A fitted model's guesses for real and hypothetical materials (not first-principles results).

MnP-type NiSi (210) with a Pt$_{3}$Sn (111) overlayer | ML-r²SCAN+rVV10 (remark: this method failed a lab check) | interfacial work of adhesion (bounded above by 2γ of the metal): 3.1 J/m2
MnP-type PtSi (111) with a Li (110) overlayer | ML-r²SCAN+rVV10 (remark: this method failed a lab check) | interfacial work of adhesion (bounded above by 2γ of the metal): 1.1 J/m2
BaO-terminated cubic perovskite-type BaSnO$_{3}$ (001) with a Pd (111) overlayer | ML-r²SCAN+rVV10 (remark: this method failed a lab check) | interfacial work of adhesion (bounded above by 2γ of the metal): 0.9 J/m2
molybdenum disilicide-type WSi$_{2}$ (001) with a Sb (0001) overlayer | ML-r²SCAN+rVV10 (remark: this method failed a lab check) | interfacial work of adhesion (bounded above by 2γ of the metal): 0.6 J/m2
O-terminated delafossite-type PtCoO$_{2}$ (0001) with a Cr (110) overlayer | ML-r²SCAN+rVV10 (remark: this method failed a lab check) | interfacial work of adhesion (bounded above by 2γ of the metal): 4.5 J/m2
In$_{2}$O$_{3}$ (01−12) (corundum type) with an Ir (001) overlayer | ML-r²SCAN+rVV10 (remark: this method failed a lab check) | interfacial work of adhesion (bounded above by 2γ of the metal): 2.4 J/m2
anti-anatase-type Mo$_{2}$N (001) with a Pt (111) overlayer | ML-r²SCAN+rVV10 (remark: this method failed a lab check) | interfacial work of adhesion (bounded above by 2γ of the metal): 4.1 J/m2
In(101) on TiAl-ended Ti3AlC(001) (antiperovskite structure) | ML-r²SCAN+rVV10 (remark: this method failed a lab check) | interfacial work of adhesion (bounded above by 2γ of the metal): 1.0 J/m2
calcium hexaboride-type YB$_{6}$ (111) with an Ag (001) overlayer | ML-r²SCAN+rVV10 (remark: this method failed a lab check) | interfacial work of adhesion (bounded above by 2γ of the metal): 1.4 J/m2
fluorite-type PbF$_{2}$ (110) with a CuAu (101) overlayer | ML-r²SCAN+rVV10 (remark: this method failed a lab check) | interfacial work of adhesion (bounded above by 2γ of the metal): 0.5 J/m2
V-terminated cubic perovskite-type SrVO$_{3}$ (001) with a Fe (110) overlayer | ML-r²SCAN+rVV10 (remark: this method failed a lab check) | interfacial work of adhesion (bounded above by 2γ of the metal): 2.6 J/m2
antifluorite-type Li$_{2}$O (110) with a Nb (110) overlayer | ML-r²SCAN+rVV10 (remark: this method failed a lab check) | interfacial work of adhesion (bounded above by 2γ of the metal): 1.6 J/m2
wurtzite-type GaN (10−10) with a Pd (111) overlayer | ML-r²SCAN+rVV10 (remark: this method failed a lab check) | interfacial work of adhesion (bounded above by 2γ of the metal): 2.4 J/m2
CrB-type YSi (111) with a Cu$_{3}$Au (111) overlayer | ML-r²SCAN+rVV10 (remark: this method failed a lab check) | interfacial work of adhesion (bounded above by 2γ of the metal): 2.4 J/m2
Sr-terminated orthorhombic perovskite-type SrHfO$_{3}$ (101) with an Al (001) overlayer | ML-r²SCAN+rVV10 (remark: this method failed a lab check) | interfacial work of adhesion (bounded above by 2γ of the metal): 1.1 J/m2
Cu(001) on Al-ended Ti2AlC(0001) (211 MAX structure) | ML-r²SCAN+rVV10 (remark: this method failed a lab check) | interfacial work of adhesion (bounded above by 2γ of the metal): 3.4 J/m2
Al(111) on NbB(010) (CrB structure) | ML-r²SCAN+rVV10 (remark: this method failed a lab check) | interfacial work of adhesion (bounded above by 2γ of the metal): 2.0 J/m2
M′-fergusonite-type YTaO$_{4}$ (−111) with a Co (0001) overlayer | ML-r²SCAN+rVV10 (remark: this method failed a lab check) | interfacial work of adhesion (bounded above by 2γ of the metal): 1.1 J/m2
rock salt-type CaO (001) with a Na (110) overlayer | ML-r²SCAN+rVV10 (remark: this method failed a lab check) | interfacial work of adhesion (bounded above by 2γ of the metal): 0.36 J/m2
TaN-terminated ε-Fe2N-type Ta$_{2}$N (11−21) with a Bi (0001) overlayer | ML-r²SCAN+rVV10 (remark: this method failed a lab check) | interfacial work of adhesion (bounded above by 2γ of the metal): 0.6 J/m2
Ga$_{2}$O$_{3}$ (0001) (corundum type) with a TiAl (101) overlayer | ML-r²SCAN+rVV10 (remark: this method failed a lab check) | interfacial work of adhesion (bounded above by 2γ of the metal): 2.0 J/m2
anti-CdI2-type Ta$_{2}$C (0001) with a Ni (001) overlayer | ML-r²SCAN+rVV10 (remark: this method failed a lab check) | interfacial work of adhesion (bounded above by 2γ of the metal): 6 J/m2
Sr-terminated cubic perovskite-type SrMoO$_{3}$ (001) with a Re (0001) overlayer | ML-r²SCAN+rVV10 (remark: this method failed a lab check) | interfacial work of adhesion (bounded above by 2γ of the metal): 1.4 J/m2
Zn(0001) on LiAlO2(100) (γ-LiAlO2 structure) | ML-r²SCAN+rVV10 (remark: this method failed a lab check) | interfacial work of adhesion (bounded above by 2γ of the metal): 0.41 J/m2
orthorhombic perovskite-type LaGaO$_{3}$ (120) with a Rh (001) overlayer | ML-r²SCAN+rVV10 (remark: this method failed a lab check) | interfacial work of adhesion (bounded above by 2γ of the metal): 1.8 J/m2
Hf(0001) on N-ended Ta2N(−12−11) (ε-Fe2N structure) | ML-r²SCAN+rVV10 (remark: this method failed a lab check) | interfacial work of adhesion (bounded above by 2γ of the metal): 4.4 J/m2
fluorite-type SrF$_{2}$ (111) with an Y (0001) overlayer | ML-r²SCAN+rVV10 (remark: this method failed a lab check) | interfacial work of adhesion (bounded above by 2γ of the metal): 0.7 J/m2
BN (0001) (layered boron nitride type) with a CuPd (110) overlayer | ML-r²SCAN+rVV10 (remark: this method failed a lab check) | interfacial work of adhesion (bounded above by 2γ of the metal): 0.6 J/m2
rutile-type SnO$_{2}$ (101) with a Fe (110) overlayer | ML-r²SCAN+rVV10 (remark: this method failed a lab check) | interfacial work of adhesion (bounded above by 2γ of the metal): 3.0 J/m2
TiSi-terminated Mn5Si3-type Ti$_{5}$Si$_{3}$ (0001) with an Ag (001) overlayer | ML-r²SCAN+rVV10 (remark: this method failed a lab check) | interfacial work of adhesion (bounded above by 2γ of the metal): 2.3 J/m2
rhombohedral perovskite-type LaAlO$_{3}$ (10−14) with a Ca (001) overlayer | ML-r²SCAN+rVV10 (remark: this method failed a lab check) | interfacial work of adhesion (bounded above by 2γ of the metal): 1.1 J/m2
rock salt-type BaO (110) with a W (110) overlayer | ML-r²SCAN+rVV10 (remark: this method failed a lab check) | interfacial work of adhesion (bounded above by 2γ of the metal): 1.8 J/m2